trigonal BaInGaF6 [#156], antisite Ba on the In sublattice, in the growth that favours it most
functional: ML-r2SCAN with HSE06 band edges
remark: further charges may be stable
formation energy with the Fermi level at midgap: 0.88 eV

SnGeTe2 [Pm], interstitial H
functional: an ML model of the study of a defect (r2SCAN+rVV10, against HSE06's band edges)
remark: further charges may be stable
energy of formation of the defect with the Fermi energy at the gap centre, in the growth limit that favours it: 1.37 eV

tetragonal indium monoxide [#139], Cl dopant on an O site, in the growth that favours it most
functional: ML-r2SCAN with HSE06 band edges
remark: further charges may be stable
formation energy with the Fermi level at midgap: 0.84 eV

LiInBi2O8 [C2/c], F on O's site, in the growth that favours it most
functional: ML-r2SCAN with HSE06 band edges
remark: further charges may be stable
formation energy with the Fermi level at midgap: -0.01 eV

tetragonal Cd2Ge7O16 [#117], O vacancy, in the growth that favours it most
functional: ML-r2SCAN with HSE06 band edges
remark: further charges may be stable
formation energy with the Fermi level at midgap: -0.07 eV

cubic MgTiIrAl [#216], Fe dopant on an Al site, in the growth that favours it most
functional: ML-r2SCAN with HSE06 band edges
remark: further charges may be stable
formation energy with the Fermi level at midgap: 0.92 eV

La2Zr2O7 [C2/m], interstitial H, in the growth that favours it most
functional: ML-r2SCAN with HSE06 band edges
remark: further charges may be stable
formation energy with the Fermi level at midgap: 0.56 eV

rhombohedral Na3Ag3As2 [#166], Ag interstitial, in the growth that favours it most
functional: ML-r2SCAN+rVV10 with HSE06 band edges
remark: further charges may be stable
formation energy with the Fermi level at midgap: 1.32 eV

BaWPoO5F2 [P21/c], O vacancy, in the growth that favours it most
functional: ML-r2SCAN with HSE06 band edges
remark: further charges may be stable
formation energy with the Fermi level at midgap: 0.60 eV

ScSbSe3 [Pnma], Se on Sb's site, in the growth that favours it most
functional: ML-r2SCAN with HSE06 band edges
remark: further charges may be stable
formation energy with the Fermi level at midgap: 0.99 eV

Ag2Ga2SeS3 [C2], Cl on S's site, in the growth that favours it most
functional: ML-r2SCAN with HSE06 band edges
remark: further charges may be stable
formation energy with the Fermi level at midgap: 0.68 eV

orthorhombic Cd4OS3 [#31], Bi dopant on a S site
functional: an ML model of the study of a defect (r2SCAN, against HSE06's band edges)
remark: further charges may be stable
energy of formation of the defect with the Fermi energy at the gap centre, in the growth limit that favours it: 1.57 eV